Output of a DFT surrogate for real and hypothetical materials (not first-principles results).

LiThAgAs2 [P3m1, No. 156], (11-20) slab | ML-r2SCAN+rVV10 | ionization potential: 4.30 eV
CuPdPt4 [P6/mmm] | ML-DFT (r2SCAN) | plasma frequency ω_p: 5.87 eV